# Predictions of a model fitted to DFT for real and hypothetical materials (not first-principles results)

- orthorhombic ScErAuSeS2 (space group Cmcm): ML-HSE06 (remark: 4f levels left out) predicted band gap 0.56 eV
- WRh3 on 6H-SiC(000-1): ML-r²SCAN with HSE06 band edges (remark: this method failed a lab check) electron barrier 1.02 eV